A fitted model's guesses for known or invented materials (not calculations).

ML-r2SCAN+rVV10 run on Rb8Sr3CaTh4Se16 (R-3) finished: hole mass = 2.76 m₀